Predictions of a model fitted to DFT (not simulated directly).

With ML-DFT (r2SCAN), we obtain for LiMgP (P6_3mc) a highest long-wavelength LO phonon frequency ω_LO of 442 cm^-1.